Estimated by a model fitted to DFT

hexagonal AlTi4N3 (0001) grown on cubic RuAl (110) was studied in ML-estimated r2SCAN+rVV10, where its work of separation equals 5.29 J/m².
Fm-3m LaTe(100) on P63/mmc Ru(0001) was studied in ML-estimated r2SCAN+rVV10, where its work of separation equals 2.31 J/m².
Pnma TiSi(110) on I4/mmm Ba4Sb2O(001) was studied in ML-estimated r2SCAN+rVV10 (remark: this method failed a lab check: work of separation), where its work of separation equals 0.97 J/m².
RuAl(110) on IrO2(101) (rutile structure) was studied in ML-estimated r2SCAN+rVV10 (remark: this method has passed no lab check, and failed one on pairs that react), where its work of separation equals 3.66 J/m².
P63/mmc Ti2InN(0001) on R-3m RbErO2(10-14) was studied in ML-estimated r2SCAN+rVV10 (remark: this method failed a lab check: work of separation), where its work of separation equals 1.53 J/m².
cubic ZrC (100) grown on cubic Ir2P (111) was studied in ML-estimated r2SCAN+rVV10, where its work of separation equals 3.48 J/m².
cubic HoTl (110) grown on hexagonal YSi2 (10-10) was studied in ML-estimated r2SCAN+rVV10, where its work of separation equals 1.84 J/m².
tetragonal Mo3B2 (100) grown on orthorhombic Sr2In2O5 (100) was studied in ML-estimated r2SCAN+rVV10 (remark: this method failed a lab check: work of separation), where its work of separation equals 4.23 J/m².
Within ML-estimated r2SCAN+rVV10, SiC (100) (F-43m) grown on cubic SnF3 (100) is found to have a work of separation of 3.39 J/m².
hexagonal SrAs (10-10) grown on cubic CsAu (110) was studied in ML-estimated r2SCAN+rVV10, where its work of separation equals 0.72 J/m².
Within ML-estimated r2SCAN+rVV10, cubic LuRh2 (100) grown on hexagonal NbN (10-10) is found to have a work of separation of 2.79 J/m².
hexagonal Tc (0001) grown on rhombohedral RbLuSe2 (10-14) was studied in ML-estimated r2SCAN+rVV10 (remark: this method failed a lab check: work of separation), where its work of separation equals 1.2 J/m².
cubic Na (110) grown on cubic NbC (100) was studied in ML-estimated r2SCAN+rVV10, where its work of separation equals 0.99 J/m².
TiAl (101) on top of antifluorite-type Li2O (110) was studied in ML-estimated r2SCAN+rVV10 (remark: this method failed a lab check: a work of adhesion's change between two substrates), where its work of separation equals 1.39 J/m².
Within ML-estimated r2SCAN+rVV10, hexagonal Hf5Si3 (10-11) grown on tetragonal AlInP2 (100) [zincblende (110)] (remark: this method failed a lab check: work of separation) is found to have a work of separation of 2.19 J/m².
Within ML-estimated r2SCAN+rVV10, cubic ThRh3 (100) grown on hexagonal Tc (0001) is found to have a work of separation of 4.76 J/m².
Within ML-estimated r2SCAN+rVV10, cubic InP (110) grown on trigonal Ge3N4 (10-10) is found to have a work of separation of 1.65 J/m².
Within ML-estimated r2SCAN+rVV10, P63/mmc Cd(10-11) on Pnma SrCaGe(001) (remark: this method failed a lab check: work of separation) is found to have a work of separation of 1.3 J/m².
Within ML-estimated r2SCAN+rVV10, hexagonal TiB2 (10-12) grown on cubic PdCu3 (110) is found to have a work of separation of 3.82 J/m².
Within ML-estimated r2SCAN+rVV10, hexagonal MnAs (10-10) grown on orthorhombic ScGe2 (001) is found to have a work of separation of 1.53 J/m².
Within ML-estimated r2SCAN+rVV10, Pa-3 FeS2(100) on Pcca BiGaO3(001) is found to have a work of separation of 1.13 J/m².
cubic Ti3InN (110) grown on tetragonal AgInSe2 (110) was studied in ML-estimated r2SCAN+rVV10 (remark: this method failed a lab check: work of separation), where its work of separation equals 2.84 J/m².
orthorhombic BiCuS2 (001) grown on orthorhombic Sr2In2O5 (100) was studied in ML-estimated r2SCAN+rVV10, where its work of separation equals 0.99 J/m².
Sn (100) on top of Zr-ended orthorhombic perovskite-type SrZrO3 (010) was studied in ML-estimated r2SCAN+rVV10 (remark: this method failed a lab check: a work of adhesion's change between two substrates), where its work of separation equals 0.69 J/m².
Within ML-estimated r2SCAN+rVV10, cubic TbHg (111) grown on rhombohedral Y2C (0001) is found to have a work of separation of 1.96 J/m².
tetragonal Mo5Si3 (110) grown on cubic NiAl (110) was studied in ML-estimated r2SCAN+rVV10, where its work of separation equals 3.52 J/m².
P63/mmc La(0001) on R-3 ScCl3(0001) was studied in ML-estimated r2SCAN+rVV10 (remark: this method failed a lab check: work of separation), where its work of separation equals 0.71 J/m².
Within ML-estimated r2SCAN+rVV10, cubic LaRu2 (111) grown on cubic Ta (111) is found to have a work of separation of 3.88 J/m².
Fm-3m Cu(100) on P63/mmc PtSn(10-10) was studied in ML-estimated r2SCAN+rVV10, where its work of separation equals 2.12 J/m².
Within ML-estimated r2SCAN+rVV10, hexagonal Ru2B3 (10-10) grown on cubic CdS (110) (remark: this method failed a lab check: work of separation) is found to have a work of separation of 1.55 J/m².
Within ML-estimated r2SCAN+rVV10, orthorhombic HfSi (210) grown on cubic Rb2TeCl6 (100) (remark: this method failed a lab check: work of separation) is found to have a work of separation of 0.44 J/m².
Fm-3m MgS(100) on P-3m1 CaO2H2(0001) was studied in ML-estimated r2SCAN+rVV10, where its work of separation equals 0.34 J/m².